Machine-learning estimates, not calculations

Q: What does ML-predicted r2SCAN+rVV10 give for Cmcm TaB(010) on Pmn21 Cu2CdSiS4(110) (remark: this method failed a lab check: work of separation)?
A: The ideal work of separation is 2.52 J m⁻².

Q: What does ML-predicted r2SCAN+rVV10 give for Pnma Ni2Si(101) on Fm-3m VN(100)?
A: The ideal work of separation is 2.13 J m⁻².

Q: What does ML-predicted r2SCAN+rVV10 give for Fm3̄m vanadium nitride (100) covered by Im3̄m radium (110)?
A: The ideal work of separation is 1.08 J m⁻².

Q: What does ML-predicted r2SCAN+rVV10 give for P3₂21 silica (101̄0) covered by P6₄22 tantalum disilicide (0001) (remark: this method failed a lab check: work of separation)?
A: The ideal work of separation is 2.66 J m⁻².

Task: estimate the ML-predicted r2SCAN+rVV10 result for C2/m nickel phosphorus trisulfide (001) covered by P6₃/mmc molybdenum diselenide (0001).
Answer: ideal work of separation 0.34 J m⁻²

Task: estimate the ML-predicted r2SCAN+rVV10 result for Immm Sr₂PdO₃ (001) covered by Pnma nickel germanide (001) (remark: this method failed a lab check: work of separation).
Answer: ideal work of separation 1.1 J m⁻²

Q: What does ML-predicted r2SCAN+rVV10 give for the iron (110)/dinickel boride (112) interface (remark: this method has passed no lab check, and failed one on pairs that react)?
A: The ideal work of separation is 4.68 J m⁻².

Task: estimate the ML-predicted r2SCAN+rVV10 result for P4₂/mnm molybdenum dioxide (101) covered by Pmmn ruthenium diboride (001).
Answer: ideal work of separation 2.38 J m⁻²

Task: estimate the ML-predicted r2SCAN+rVV10 result for P2₁/m Zn₃Mo₂O₉ (001) covered by P6₃/mmc cobalt (101̄0) (remark: this method failed a lab check: work of separation).
Answer: ideal work of separation 1.26 J m⁻²

Task: estimate the ML-predicted r2SCAN+rVV10 result for Pm3̄m Sc₃InN (111) covered by Fm3̄m platinum (100).
Answer: ideal work of separation 5.81 J m⁻²

Q: What does ML-predicted r2SCAN+rVV10 give for the yttrium (0001)/dinickel boride (101) interface (remark: this method has passed no lab check, and failed one on pairs that react)?
A: The ideal work of separation is 4.21 J m⁻².

Q: What does ML-predicted r2SCAN+rVV10 give for Pbcn dimolybdenum carbide (101) covered by C2/m Ni₃Sn₄ (201̄)?
A: The ideal work of separation is 3.24 J m⁻².

Q: What does ML-predicted r2SCAN+rVV10 give for P63/mmc Nb2GaC(0001) on P63/mmc Ru(10-10)?
A: The ideal work of separation is 5.94 J m⁻².

Q: What does ML-predicted r2SCAN+rVV10 give for I4̄2m silver zinc tin sulfide (103) covered by I4/mcm Pt₃Ge (101) (remark: this method failed a lab check: work of separation)?
A: The ideal work of separation is 1.56 J m⁻².

Task: estimate the ML-predicted r2SCAN+rVV10 result for Pna2₁ zinc chloride (100) covered by R3̄m Sb₂Te₂Se (0001).
Answer: ideal work of separation 0.31 J m⁻²

Task: estimate the ML-predicted r2SCAN+rVV10 result for I4/mmm indium (101) covered by Fm3̄m dirhodium phosphide (111).
Answer: ideal work of separation 2.18 J m⁻²

Q: What does ML-predicted r2SCAN+rVV10 give for Fm3̄m Co₂FeSi (110) covered by P2₁3 rhodium silicide (110)?
A: The ideal work of separation is 3.69 J m⁻².

Task: estimate the ML-predicted r2SCAN+rVV10 result for Im3̄m cesium (100) covered by P6̄m2 tungsten carbide (101̄0).
Answer: ideal work of separation 0.97 J m⁻²

Q: What does ML-predicted r2SCAN+rVV10 give for Fddd titanium disilicide (001) covered by Imm2 copper germanium telluride (101)?
A: The ideal work of separation is 1.77 J m⁻².

Q: What does ML-predicted r2SCAN+rVV10 give for P6₃22 nickel nitride (112̄1) covered by Fm3̄m palladium (111)?
A: The ideal work of separation is 3.76 J m⁻².

Q: What does ML-predicted r2SCAN+rVV10 give for F4̄3m boron arsenide (111)B covered by P3̄m1 Sb₂Te (0001) (remark: this method failed a lab check: work of separation)?
A: The ideal work of separation is 0.51 J m⁻².

Q: What does ML-predicted r2SCAN+rVV10 give for Fd3̄m magnesium orthogermanate (111) covered by Fd3̄m zinc chromite (111)?
A: The ideal work of separation is 2.93 J m⁻².

Q: What does ML-predicted r2SCAN+rVV10 give for Pm-3m TmAu(110) on Fm-3m YN(100) (remark: this method failed a lab check: work of separation)?
A: The ideal work of separation is 1.61 J m⁻².

Q: What does ML-predicted r2SCAN+rVV10 give for R3̄m arsenic (0001) covered by Pm3̄m YbHg (111)?
A: The ideal work of separation is 1.19 J m⁻².